Task: estimate the ML-r²SCAN result for Co4Sc3Cr2V3O16 (space group P1).
Answer: hole effective mass 13 m_0

Q: What does ML-r2SCAN+rVV10 give for orthorhombic Ag$_4$CsFrI$_8$Tl$_2$ (space group I222)?
A: The hole effective mass is 0.9 m_0.

Task: estimate the ML-r²SCAN result for trigonal O$_{18}$PtRa$_6$Ti$_5$ (space group P3m1).
Answer: hole effective mass 6 m_0

Task: estimate the ML-r²SCAN result for orthorhombic As$_2$BaO$_5$Zn (space group Cmcm).
Answer: hole effective mass 2.6 m_0

Q: What does ML-r²SCAN give for orthorhombic F$_5$ScSr (space group Immm)?
A: The hole effective mass is 6 m_0.

Task: estimate the ML-r²SCAN result for Th4MgZn3As4N4 (space group R-3m).
Answer: hole effective mass 0.5 m_0

Q: What does ML-r²SCAN give for Li4Zr3V2InF27 (space group R-3c)?
A: The hole effective mass is 30 m_0.

Q: What does ML-r²SCAN give for orthorhombic Ce$_3$La$_7$N$_{12}$Sc (space group C222$_1$)?
A: The hole effective mass is 1.3 m_0.

Task: estimate the ML-r²SCAN result for monoclinic CdTiO$_3$ (cadmium metatitanate) (space group P2$_1$/c).
Answer: hole effective mass 3.0 m_0

Q: What does ML-r2SCAN+rVV10 give for monoclinic Rb$_2$ScSe$_4$Y (space group P2/m)?
A: The hole effective mass is 0.7 m_0.

Q: What does ML-r2SCAN+rVV10 give for cubic FNa$_3$Te (space group Pm$\bar{3}$m)?
A: The hole effective mass is 0.9 m_0.

Q: What does ML-r²SCAN give for trigonal CsKO$_4$Se (space group P31c)?
A: The hole effective mass is 10 m_0.

Q: What does ML-r2SCAN+rVV10 give for rhombohedral SbBr$_3$·6H$_2$O (space group R$\bar{3}$c)?
A: The hole effective mass is 6 m_0.

Q: What does ML-HSE06 with spin-orbit coupling where it matters, averaged at 300 K, over all directions give for hexagonal MgSe (magnesium selenide) (space group P6$_3$/mmc)?
A: The HSE06 mean hole effective mass m$_h$* is 0.9 m_0.

Task: estimate the ML-r²SCAN result for tetragonal Bi$_2$O$_4$PoSe (space group P4/mmm).
Answer: hole effective mass 0.7 m_0

Task: estimate the ML-r2SCAN+U result for monoclinic BaCa$_3$Co$_2$Np$_2$O$_{12}$ (space group P2$_1$/c).
Answer: hole effective mass 7 m_0